Within ML-r²SCAN+rVV10 with HSE06 band edges, monolayer PtS2 on NbC(100) (remark: this method failed a lab check) is found to have a Schottky barrier height for electrons of 0.70 eV.

the Ga(010)/single-layer MoSSe (S side down) contact was studied in ML-r²SCAN+rVV10 with HSE06 band edges (remark: this method failed a lab check), where its Schottky barrier height for electrons equals 0.42 eV.

monolayer ZrS2 on Rh(110) was studied in ML-r²SCAN+rVV10 with HSE06 band edges (remark: this method failed a lab check), where its Schottky barrier height for electrons equals 0.65 eV.

the Al(110)/single-layer HfSe2 contact was studied in ML-r²SCAN+rVV10 with HSE06 band edges (remark: this method failed a lab check), where its Schottky barrier height for electrons equals 0.20 eV.

Within ML-r²SCAN+rVV10 with HSE06 band edges, monolayer SnO on PdBi2 (remark: this method failed a lab check) is found to have a Schottky barrier height for electrons of 1.54 eV.

the ZrN(100)/single-layer Bi2Se3 contact was studied in ML-r²SCAN+rVV10 with HSE06 band edges (remark: this method failed a lab check), where its Schottky barrier height for electrons equals -0.89 eV.

the WSi2(110)/single-layer PtSe2 contact was studied in ML-r²SCAN+rVV10 with HSE06 band edges (remark: this method failed a lab check), where its Schottky barrier height for electrons equals 0.91 eV.

the ZrSiSe/single-layer MoSe2 contact was studied in ML-r²SCAN+rVV10 with HSE06 band edges (remark: this method failed a lab check), where its Schottky barrier height for electrons equals 1.19 eV.

the WSi2(110)/single-layer ZrSe2 contact was studied in ML-r²SCAN+rVV10 with HSE06 band edges (remark: this method failed a lab check), where its Schottky barrier height for electrons equals 0.30 eV.

monolayer ZrS3 on As(0001) was studied in ML-r²SCAN+rVV10 with HSE06 band edges (remark: this method failed a lab check), where its Schottky barrier height for electrons equals 0.16 eV.

Within ML-r²SCAN+rVV10 with HSE06 band edges, the Pd(100)/single-layer α-In2Se3 (tetrahedral In down) contact (remark: this method failed a lab check) is found to have a Schottky barrier height for electrons of 0.42 eV.

the TiSe2/single-layer GeSe contact was studied in ML-r²SCAN+rVV10 with HSE06 band edges (remark: this method failed a lab check), where its Schottky barrier height for electrons equals 1.80 eV.

Within ML-r²SCAN+rVV10 with HSE06 band edges, monolayer GeSe on Cr(110) (remark: this method failed a lab check) is found to have a Schottky barrier height for electrons of 1.04 eV.

Within ML-r²SCAN+rVV10 with HSE06 band edges, the Sc(0001)/single-layer WSe2 contact (remark: this method failed a lab check) is found to have a Schottky barrier height for electrons of 0.69 eV.

Within ML-r²SCAN+rVV10 with HSE06 band edges, the Re(0001)/single-layer TiS3 contact (remark: this method failed a lab check) is found to have a Schottky barrier height for electrons of 0.02 eV.

the Re(0001)/single-layer PtSe2 contact was studied in ML-r²SCAN+rVV10 with HSE06 band edges (remark: this method failed a lab check), where its Schottky barrier height for electrons equals 1.05 eV.

monolayer PtSe2 on Ru(10-10) was studied in ML-r²SCAN+rVV10 with HSE06 band edges (remark: this method failed a lab check), where its Schottky barrier height for electrons equals 1.32 eV.

Within ML-r²SCAN+rVV10 with HSE06 band edges, monolayer GeS on Ru(0001) (remark: this method failed a lab check) is found to have a Schottky barrier height for electrons of 0.87 eV.

Within ML-r²SCAN+rVV10 with HSE06 band edges, the HfN(100)/single-layer WS2 contact (remark: this method failed a lab check) is found to have a Schottky barrier height for electrons of 0.29 eV.

Within ML-r²SCAN+rVV10 with HSE06 band edges, the Sn(101)/single-layer MoSSe (Se side down) contact (remark: this method failed a lab check) is found to have a Schottky barrier height for electrons of 0.88 eV.

the ZrTe2/single-layer MoSi2N4 contact was studied in ML-r²SCAN+rVV10 with HSE06 band edges (remark: this method failed a lab check), where its Schottky barrier height for electrons equals 1.37 eV.

Within ML-r²SCAN+rVV10 with HSE06 band edges, monolayer BiOCl on Cu3Au(111) (remark: this method failed a lab check) is found to have a Schottky barrier height for electrons of -0.17 eV.

the PdBi2/single-layer α-In2Se3 (octahedral In down) contact was studied in ML-r²SCAN+rVV10 with HSE06 band edges (remark: this method failed a lab check), where its Schottky barrier height for electrons equals -0.50 eV.

Within ML-r²SCAN+rVV10 with HSE06 band edges, monolayer PdS2 on CoSi2(111) (remark: this method failed a lab check) is found to have a Schottky barrier height for electrons of 0.76 eV.